Machine-learning estimates, not calculations

At the ML-predicted HSE06 level, a single N interstitial directly beside B on the Hf sublattice in monoclinic HfO2 shows a binding energy (positive if they attract) (B_Hf(-1) + N_i(+1) → B_Hf–N_i(0)) of 2.17 eV. According to ML-HSE06, the O monovacancy next to one In atom in place of a host Zr atom in zircon-type ZrSiO4 has a fixed-charge binding energy for In_Zr(-1) + v_O(+2) → In_Zr–v_O(+1) of 1.08 eV. According to ML-HSE06, O at an interstitial site directly beside Cu on the Ga sublattice in wurtzite GaN (P63mc) has a binding energy when E_F lies at the valence band's top of 0.95 eV. According to ML-estimated HSE06, Cd at a B site paired with F on the N site in bulk hexagonal BN has a binding energy in the neutral charge state of 5.01 eV. According to ML-estimated HSE06, a complex of Zn in place of one In atom and an In_i interstitial in zinc-blende InP (F-43m) has a fixed-charge binding energy (q = +2) of 1.64 eV. At the ML-predicted HSE06 level, the C_Hf-Cr_i complex in HfZrO4 (Pc) (an ordered alloy) shows a binding energy for C_Hf(0) + Cr_i(+2) → C_Hf–Cr_i(+2) of 2.23 eV. At the surrogate HSE06 level, one O atom in place of a host F atom immediately neighbouring a single Li interstitial in fluorite CaF2 shows a binding energy of the complex formed via O_F(+1) + Li_i(+1) → O_F–Li_i(+2) of -0.34 eV. At the surrogate HSE06 level, carbon on the silicon site next to tin at a silicon site in β-Si3N4 (P63/m) shows a binding energy (positive if they attract) (Fermi level at mid-gap) of 0.45 eV.